Surrogate-model predictions

## 3C-SiC in F-43m, Sc on C's site next to a vacancy of C
estimated HSE06 hybrid DFT results
association energy for E$_{F}$ at the CBM (> 0 is attractive): 2.28 eV

## m-HfO$_{2}$, pair made of substitutional Be on the Hf site and substitutional Li on the Hf site (Be$_{\mathrm{Hf}}$–Li$_{\mathrm{Hf}}$)
ML-HSE06 hybrid DFT results
association energy for (Be$_{\mathrm{Hf}}$-Li$_{\mathrm{Hf}}$) (q = -3) formed from Be$_{\mathrm{Hf}}$ (q = -2) + Li$_{\mathrm{Hf}}$ (q = -1) (> 0 is attractive): 0.82 eV